Output of a DFT surrogate for real and hypothetical materials (not calculations)

ML-r²SCAN run on FeGe on top of ZnS (001) finished: γ_int = 1.5 J m⁻²
ML-r²SCAN run on Ge7La7PbS8Sm (C2/m, no. 12) finished: bulk modulus B0 = 67 GPa
ML-r²SCAN+U run on NiO6Pd2Zn (C2/c, no. 15) finished: shear modulus of elasticity = 58 GPa
ML-r²SCAN+rVV10 run on YPS4 (2L) (remark: this method failed a lab check) finished: interlayer separation energy = 0.22 J m⁻²